## LaInO3/BaSn0.5Ti0.5O3 heterojunction, pseudomorphic on LaInO3(001)
an ML model of a dielectric-dependent hybrid + spin-orbit coupling results
remark: this method failed a lab check
electron barrier from the first layer into the second: -0.46 eV

## β-Al0.5In0.5GaO3/β-In0.5Ga1.5O3 heterojunction, pseudomorphic on β-In0.25Ga1.75O3(−201)
an ML model of a dielectric-dependent hybrid + spin-orbit coupling results
remark: this method failed a lab check
electron barrier from the first layer into the second: -0.26 eV

## β-Al1.25Ga0.75O3/β-Ga2O3 heterojunction, pseudomorphic on β-Al1.25In0.25Ga0.5O3(−201)
an ML model of a dielectric-dependent hybrid + spin-orbit coupling results
remark: this method failed a lab check
electron barrier from the first layer into the second: -1.06 eV

## β-In0.5Ga1.5O3/β-AlGaO3 on β-Ga2O3(010)
an ML model of a dielectric-dependent hybrid + spin-orbit coupling results
remark: this method failed a lab check
electron barrier from the first layer into the second: 1.59 eV

## β-Al0.5In0.25Ga1.25O3/β-In0.5Ga1.5O3 heterojunction, pseudomorphic on β-Al0.5In0.25Ga1.25O3(−201)
an ML model of a dielectric-dependent hybrid + spin-orbit coupling results
remark: this method failed a lab check
electron barrier from the first layer into the second: -0.41 eV

## β-Al1.25Ga0.75O3/β-Sc0.25Lu0.25Ga1.5O3 heterojunction, pseudomorphic on β-Al0.5Ga1.5O3(001)
an ML model of a dielectric-dependent hybrid + spin-orbit coupling results
remark: this method failed a lab check
electron barrier from the first layer into the second: -0.77 eV

## SrSnO3/PbZr0.5Hf0.5O3 heterojunction, pseudomorphic on PrScO3(001)
an ML model of a dielectric-dependent hybrid + spin-orbit coupling results
remark: this method failed a lab check
electron barrier from the first layer into the second: 0.32 eV

## β-In0.5Ga1.5O3/β-In0.25Ga1.75O3 heterojunction, pseudomorphic on β-Al0.5Ga1.5O3(001)
an ML model of a dielectric-dependent hybrid + spin-orbit coupling results
remark: this method failed a lab check
electron barrier from the first layer into the second: 0.20 eV

## PbTiO3/CaHf0.25Sn0.75O3 heterojunction, pseudomorphic on KTa0.5Nb0.5O3(001)
an ML model of a dielectric-dependent hybrid + spin-orbit coupling results
remark: this method failed a lab check
electron barrier from the first layer into the second: 1.40 eV

## PbTiO3/KNbO3 heterojunction, pseudomorphic on LaInO3(001)
an ML model of a dielectric-dependent hybrid + spin-orbit coupling results
remark: this method failed a lab check
electron barrier from the first layer into the second: -0.38 eV

## PbSnO3/KTaO3 on SrSn0.5Ti0.5O3(001)
an ML model of a dielectric-dependent hybrid + spin-orbit coupling results
remark: this method failed a lab check
electron barrier from the first layer into the second: 0.01 eV

## β-Ga2O3/β-AlIn0.25Ga0.75O3 heterojunction, pseudomorphic on β-In0.25Ga1.75O3(010)
an ML model of a dielectric-dependent hybrid + spin-orbit coupling results
remark: this method failed a lab check
electron barrier from the first layer into the second: 0.62 eV

## Ca0.5Pb0.5ZrO3/Ba0.5Ca0.5Zr0.75Ge0.25O3 heterojunction, pseudomorphic on Ba0.5Sr0.5Zr0.75Hf0.25O3(001)
an ML model of a dielectric-dependent hybrid + spin-orbit coupling results
remark: this method failed a lab check
electron barrier from the first layer into the second: -0.05 eV

## PbHf0.25Ti0.75O3/Ba0.5Pb0.5Zr0.75Ge0.25O3 heterojunction, pseudomorphic on LaGa0.25Sc0.75O3(001)
an ML model of a dielectric-dependent hybrid + spin-orbit coupling results
remark: this method failed a lab check
electron barrier from the first layer into the second: 1.50 eV

## β-Al1.25Ga0.75O3/β-Al0.75In0.5Ga0.75O3 heterojunction, pseudomorphic on β-Al1.5In0.25Ga0.25O3(010)
an ML model of a dielectric-dependent hybrid + spin-orbit coupling results
remark: this method failed a lab check
electron barrier from the first layer into the second: -1.47 eV

## CaTiO3/YAlO3 on SrTiO3(001)
an ML model of a dielectric-dependent hybrid + spin-orbit coupling results
remark: this method failed a lab check
electron barrier from the first layer into the second: 2.96 eV